# ML estimates for possibly hypothetical materials

Q: What does ML-DFT (r2SCAN) give for tetragonal ZrCo2ZnB [P4/mmm, #123]?
A: The 13 component of the elastic stiffness tensor in Voigt notation is 81 GPa.

Q: What does ML-DFT (r2SCAN) give for Nb5V7O30 [Pm]?
A: The 13 component of the elastic stiffness tensor in Voigt notation is 42 GPa.

Task: estimate the ML-r2SCAN+rVV10 result for KAsSe2 [P2].
Answer: 13 component of the elastic stiffness tensor in Voigt notation 11 GPa

Q: What does ML-DFT (r2SCAN) give for tetragonal Co2SeAl3 [P4/mmm, #123]?
A: The 13 component of the elastic stiffness tensor in Voigt notation is 38 GPa.

Task: estimate the ML-r2SCAN+rVV10 result for triclinic C20H8F12N2O8Co2 [P-1, #2].
Answer: 13 component of the elastic stiffness tensor in Voigt notation 13 GPa

Q: What does ML-DFT (r2SCAN) give for hexagonal Y5Al5Fe2Co3 [P-62m, #189]?
A: The 13 component of the elastic stiffness tensor in Voigt notation is 64 GPa.

Task: estimate the ML-DFT (r2SCAN) result for tetragonal PtTa2AlGe2 [P4mm, #99].
Answer: 13 component of the elastic stiffness tensor in Voigt notation 127 GPa

Q: What does ML-DFT (r2SCAN) give for tetragonal LiZnP [P4/nmm, #129]?
A: The 13 component of the elastic stiffness tensor in Voigt notation is 31 GPa.

Q: What does ML-DFT (r2SCAN) give for monoclinic Sc3MgIn2 [C2/m, #12]?
A: The 13 component of the elastic stiffness tensor in Voigt notation is 24 GPa.

Task: estimate the ML-DFT (r2SCAN) result for hexagonal HgRuO3 [P63/mmc, #194].
Answer: 13 component of the elastic stiffness tensor in Voigt notation 101 GPa

Task: estimate the ML-DFT (r2SCAN) result for orthorhombic VMoIrPt [Pmmm, #47].
Answer: 13 component of the elastic stiffness tensor in Voigt notation 196 GPa

Task: estimate the ML-DFT (r2SCAN) result for hexagonal Cr3Mg3CuAu2 [P-62m, #189].
Answer: 13 component of the elastic stiffness tensor in Voigt notation 64 GPa

Task: estimate the ML-DFT (r2SCAN) result for trigonal BaZr2SiNiOs [P3m1, #156].
Answer: 13 component of the elastic stiffness tensor in Voigt notation 50 GPa

Q: What does ML-DFT (r2SCAN) give for trigonal AgYSe2 [P-3m1, #164]?
A: The 13 component of the elastic stiffness tensor in Voigt notation is 46 GPa.

Q: What does ML-DFT (r2SCAN) give for Al6Fe7Ni5 [P21/c]?
A: The 13 component of the elastic stiffness tensor in Voigt notation is 90 GPa.

Q: What does ML-DFT (r2SCAN) give for hexagonal Mg6PdIn [P-6m2, #187]?
A: The 13 component of the elastic stiffness tensor in Voigt notation is 31 GPa.

Q: What does ML-DFT (r2SCAN) give for monoclinic Sc2Te4O15 [P21/c, #14]?
A: The 13 component of the elastic stiffness tensor in Voigt notation is 72 GPa.

Q: What does ML-DFT (r2SCAN) give for tetragonal Gd4Ir2O [I4/mmm, #139]?
A: The 13 component of the elastic stiffness tensor in Voigt notation is 75 GPa.

Task: estimate the ML-DFT (r2SCAN) result for Nb6ZnCa [P-6m2].
Answer: 13 component of the elastic stiffness tensor in Voigt notation 77 GPa

Q: What does ML-r2SCAN+rVV10 give for rhombohedral Tl2NbSe2 [R3m, #160]?
A: The 13 component of the elastic stiffness tensor in Voigt notation is 26 GPa.

Q: What does ML-DFT (r2SCAN) give for tetragonal Sc4Ge2C [I4/mmm, #139]?
A: The 13 component of the elastic stiffness tensor in Voigt notation is 37 GPa.

Q: What does ML-DFT (r2SCAN) give for orthorhombic Y5InSe4 [Immm, #71]?
A: The 13 component of the elastic stiffness tensor in Voigt notation is 44 GPa.

Task: estimate the ML-DFT (r2SCAN) result for hexagonal Mg6AgSn [P-6m2, #187].
Answer: 13 component of the elastic stiffness tensor in Voigt notation 32 GPa

Task: estimate the ML-r2SCAN and HSE06 result for Fe3Ni2Mo3W2N10 [P-1].
Answer: 13 component of the elastic stiffness tensor in Voigt notation 154 GPa

Task: estimate the ML-DFT (r2SCAN) result for rhombohedral Ca2RhCu3 [R-3m, #166].
Answer: 13 component of the elastic stiffness tensor in Voigt notation 65 GPa

Task: estimate the ML-DFT (r2SCAN) result for rhombohedral BaCa2Au9 [R-3m, #166].
Answer: 13 component of the elastic stiffness tensor in Voigt notation 73 GPa

Q: What does ML-DFT (r2SCAN) give for monoclinic Y6P2SeTe3 [C2/m, #12]?
A: The 13 component of the elastic stiffness tensor in Voigt notation is 49 GPa.

Task: estimate the ML-r2SCAN+rVV10 result for rhombohedral Ba12Ca6Te17Se [R-3m, #166].
Answer: 13 component of the elastic stiffness tensor in Voigt notation 24 GPa

Q: What does ML-DFT (r2SCAN) give for tetragonal Nb4Ir5In [P4/mmm, #123]?
A: The 13 component of the elastic stiffness tensor in Voigt notation is 193 GPa.

Q: What does ML-DFT (r2SCAN) give for Ca2Ti2SnF8 [P4/n]?
A: The 13 component of the elastic stiffness tensor in Voigt notation is 41 GPa.

Task: estimate the ML-DFT (r2SCAN) result for hexagonal YCuPt [P-62m, #189].
Answer: 13 component of the elastic stiffness tensor in Voigt notation 99 GPa

Task: estimate the ML-DFT (r2SCAN) result for hexagonal Sr2PtAl3 [P-6m2, #187].
Answer: 13 component of the elastic stiffness tensor in Voigt notation 33 GPa